ML estimates for known or invented materials (not first-principles results).

With ML-DFT-r2SCAN, we obtain for SnLiNaO3 (space group C2/m) an electronic band gap at the r2SCAN level without SOC of 3.74 eV.
With ML-r²SCAN+U, we obtain for Fe2K3F9 (space group P1) a Debye temp. (from avg. phonon frequency) of 458 K.
Calculations on Mg2K2GeS4 (space group Pna21) with ML-DFT-r2SCAN yield an average phonon frequency ⟨ω⟩ of 186 1/cm.
Calculations on Y2O4 (space group P21/c) with ML-DFT-r2SCAN yield a Debye temperature (ΘD) of 510 K.